Surrogate-model predictions

| Formula | Theory | Remark | Ideal work of separation [J/m²] |
|---|---|---|---|
| Au (111) on a ThO2 (111) substrate | ML-estimated r2SCAN+rVV10 | this method failed a lab check: a work of adhesion's change between two substrates | 0.74 |
| film of monoclinic As2Te3 (201) on chalcopyrite AgGaTe2 (110) | ML-estimated r2SCAN+rVV10 | - | 0.25 |
| film of cubic Ag2O (110) on cubic CsCl (110) | ML-estimated r2SCAN+rVV10 | - | 0.66 |
| film of tetragonal Sr2TiO4 (001) on γ-AgI (110) | ML-estimated r2SCAN+rVV10 | - | 0.35 |
| film of cubic ScB12 (110) on cubic Mg2Ge (110) | ML-estimated r2SCAN+rVV10 | this method failed a lab check: work of separation | 2.25 |
| film of cubic SnTe (100) on trigonal MgBr2 (0001) | ML-estimated r2SCAN+rVV10 | - | 0.21 |
| film of tetragonal PdHg (101) on cubic LaPb3 (110) | ML-estimated r2SCAN+rVV10 | - | 1.82 |
| film of β-Mn-type Mo3Al2C (110) on cubic CeO2 (110) | ML-estimated r2SCAN+rVV10 | this method failed a lab check: work of separation | 2.25 |